Estimates, from a fitted model

Columns: ML-estimated band gap E_g [eV]; ML-estimated bulk modulus [gigapascals]; ML-estimated volume per atom [Å³/atom]; ML-estimated formation energy [eV/atom]; ML-estimated θ_D [K]
ZnS0.9O0.1 is 3.21 80 19.0 -1.08 341
KO13P3V2 is 2.10 46 13.1 -2.46 450
Ag12Ge3S18Sb2Zn3 is 1.77 50 22 -0.37 212
Nd2O7S2 is 6.02 90 13.3 -2.69 387
Tl2Ga2S6Si is 2.99 28 25 -0.81 202
AgAlMnSe3 is 2.69 53 24 -0.78 204
Sm0.3La0.7BiW2O9 is 3.38 90 14.0 -2.40 308
CuNbO4Rb2 is 3.12 37 19.7 -2.14 229